Estimates for ideal, clean interfaces

According to estimated r²SCAN+rVV10, the Mg4Nb2O9 (0001)/ZnSiO3 (100) interface has a work of separation of 1.93 J m⁻². At the estimated r²SCAN+rVV10 level, the BaHI (001)/SrH2 (011) interface shows a work of separation of 0.21 J m⁻². According to estimated r²SCAN+rVV10, the Er (10-10)/Ni5Ge3 (110) interface has a work of separation of 3.66 J m⁻². According to estimated r²SCAN+rVV10, the ScB2 (11-20)/In (001) interface has a work of separation of 2.01 J m⁻². At the estimated r²SCAN+rVV10 level, the CrO2 (101)/YNi2 (111) interface shows a work of separation of 4.27 J m⁻². At the estimated r²SCAN+rVV10 level, the PtSb (10-10)/LaPd3 (100) interface shows a work of separation of 2.46 J m⁻². At the estimated r²SCAN+rVV10 level, Cmcm LaRh(111) on P-6m2 WC(10-10) shows a work of separation of 3.19 J m⁻². According to estimated r²SCAN+rVV10, the interface between Au (111) and NaCl (110) (remark: this method failed a lab check: a work of adhesion's change between two substrates) has a work of separation of 0.46 J m⁻². According to estimated r²SCAN+rVV10, Fm-3m TbAs(100) on P21/c NdS2(100) (remark: this method failed a lab check: work of separation) has a work of separation of 1.32 J m⁻². At the estimated r²SCAN+rVV10 level, the SiS2 (010)/CuInS2 (110) interface shows a work of separation of 0.2 J m⁻². According to estimated r²SCAN+rVV10, Pm-3m LaSn3(100) on P63/mmc CuS(0001) has a work of separation of 2.07 J m⁻². At the estimated r²SCAN+rVV10 level, the Ba2Nb5O9 (001)/NdSe2 (100) interface (remark: this method failed a lab check: work of separation) shows a work of separation of 1.35 J m⁻².